At the ML-PBE0 level, rhombohedral LiYSn₂O₆ in R-3 (remark: without LO-TO splitting) shows a highest phonon wavenumber at q = 0 (without LO–TO splitting) of 664 cm^-1. At the ML-r²SCAN+rVV10 level, cubic Ag₂Cd₃Te₄ in P-43m (remark: without LO-TO splitting) shows a highest phonon wavenumber at q = 0 (without LO–TO splitting) of 150 cm^-1. According to ML-hybrid DFT (HSE06), triclinic La₆CaO₄(PO₄)₄ in P-1 (remark: without LO-TO splitting) has a highest phonon wavenumber at q = 0 (without LO–TO splitting) of 1095 cm^-1. At the ML-DFT (r2SCAN) level, KBF4 in Pnma (remark: without LO-TO splitting) shows a highest phonon wavenumber at q = 0 (without LO–TO splitting) of 1154 cm^-1. According to ML-r²SCAN+rVV10, orthorhombic BaLu₂Se₄ in Pnma (remark: without LO-TO splitting) has a highest phonon wavenumber at q = 0 (without LO–TO splitting) of 212 cm^-1. According to ML-r²SCAN+rVV10, monoclinic CsK₂TlI₄ in P2/m (remark: without LO-TO splitting) has a highest phonon wavenumber at q = 0 (without LO–TO splitting) of 122 cm^-1. According to ML-DFT (r2SCAN), AgSnAl2S4 in I-42m (remark: without LO-TO splitting) has a highest phonon wavenumber at q = 0 (without LO–TO splitting) of 429 cm^-1. According to ML-DFT (r2SCAN), Pr4O4(PO4)Cl in Pmn21 (remark: without LO-TO splitting) has a highest phonon wavenumber at q = 0 (without LO–TO splitting) of 995 cm^-1.